Surrogate-model predictions

We ran estimated r²SCAN+rVV10 on Fm-3m Co(110) on P6/mmm CoSn(20-21) and found that its ideal work of separation (W_sep) is 3.1 J m-2.
We ran estimated r²SCAN+rVV10 on rock-salt GdSb(100) grown on hexagonal Si3N4(11-20) (remark: this method failed a lab check: work of separation) and found that its ideal work of separation (W_sep) is 2 J m-2.
When rosiaite-type PbSb2O6(10-12) grown on rhombohedral CaCN2(01-12) is calculated with estimated r²SCAN+rVV10, the ideal work of separation (W_sep) is 1 J m-2.
When Pm-3n Nb3Pt(111) on Fm-3m Th(111) is calculated with estimated r²SCAN+rVV10, the ideal work of separation (W_sep) is 3.5 J m-2.
When trigonal Ti2O(10-10) grown on monoclinic Ti8Se3(001) is calculated with estimated r²SCAN+rVV10, the ideal work of separation (W_sep) is 3.5 J m-2.
When monoclinic NbSe3(001) grown on orthorhombic BaI2(101) is calculated with estimated r²SCAN+rVV10 (remark: this method failed a lab check: work of separation), the ideal work of separation (W_sep) is 0.2 J m-2.
We ran estimated r²SCAN+rVV10 on α-Pa(110) grown on orthorhombic InGaN2(010) [wurtzite (10-10)] (remark: this method failed a lab check: work of separation) and found that its ideal work of separation (W_sep) is 3.9 J m-2.
When P41212 SiO2(101) on Pnnm FeP2(010) is calculated with estimated r²SCAN+rVV10, the ideal work of separation (W_sep) is 2 J m-2.
We ran estimated r²SCAN+rVV10 on bcc V(110) grown on SiO2(001) (I-42d) (remark: this method failed a lab check: work of separation) and found that its ideal work of separation (W_sep) is 3.1 J m-2.
We ran estimated r²SCAN+rVV10 on orthorhombic Cu2SnTe3(010) grown on tetragonal WSi2(101) and found that its ideal work of separation (W_sep) is 1.3 J m-2.
When cubic SrO(100) grown on wolframite InNbO4(110) is calculated with estimated r²SCAN+rVV10, the ideal work of separation (W_sep) is 1 J m-2.
When cubic YPd3(100) grown on zircon-type ZrSiO4(110) is calculated with estimated r²SCAN+rVV10 (remark: this method failed a lab check: work of separation), the ideal work of separation (W_sep) is 1.3 J m-2.